ML estimates for real and hypothetical materials (not calculations).

Formula  Symmetry  Case  Theory  Remark  Result
Mg₆ZrPd₂Rh₃  I4mm  -  ML-r²SCAN, quasi-harmonic to first order  -  r2SCAN-calculated average linear thermal expansivity at room temperature 13 ×10⁻⁶ K⁻¹
ScPt₉Al₂ (105) surface  P4/mmm  -  ML-DFT (r2SCAN)  -  surface energy γ 1.9 J/m²
RhSeBr  R3m  (11-20) surface  ML-r²SCAN+rVV10  -  E_vac − E_VBM 5.6 eV
YMg₄ZnPt₉  P-1  -  ML-DFT (r2SCAN)  -  ωp 3.7 eV
Am6Ag3Bi5O15  P4/m  (100) surface  ML-DFT (r2SCAN)  -  work function 3.5 eV
I-42d CdGeAs2(100) on Fm-3m LiCl(100)  -  -  ML-r²SCAN+rVV10 with HSE06 band edges  -  VBO (CdGeAs₂ − LiCl) 3.3 eV
Li₆MgZn₄SiTe₆  R3m  -  ML-r²SCAN+rVV10  -  K0 42 GPa
Rh₅PdGe₄  P4/mmm  -  ML-DFT (r2SCAN)  -  ωp 4.3 eV
CsHoZnSe3  Cmcm  Cs vacancy, in the growth that favours it most  ML-r²SCAN+rVV10 with HSE06 band edges  further charges may be stable  ΔHf (EF = E_VBM + Eg/2) 0.0 eV
Zr₃InAs  P-31m  In–Zr antisite pair, charge: 0  ML-DFT (r2SCAN)  -  defect formation energy E_form of a closely spaced antisite pair 2.4 eV
Zr₃Be–amorphous HfSiO₄ interface  -  -  ML-DFT (r2SCAN)  a learned potential made the glass  unrelaxed work of separation 2.9 J/m²
BaAg₂CaTa₂O₈  P-1  missing Ta atom (VTa)  ML-hybrid DFT (HSE06)  further charges may be stable  (0/-) thermodynamic transition level above the valence band edge 0.9 eV
CaGa₂As₂(11-20) covered by CuGaS₂(101)  -  -  ML-r²SCAN+rVV10  this method failed a lab check  separation work 0.9 J/m²
Y₂Te₂S  Pmmn  -  ML-r²SCAN+rVV10  -  predicted VBM–CBM gap 0.7 eV
BaSnF₆(01-12) covered by Zn₂SnO₄(010) [spinel (110)]  -  -  ML-r²SCAN+rVV10  this method failed a lab check  separation work 1.0 J/m²
MoH₈WI₂N₂O₁₂ (01-1) surface  P-1  -  ML-r²SCAN+U  -  E_vac − E_VBM 7.3 eV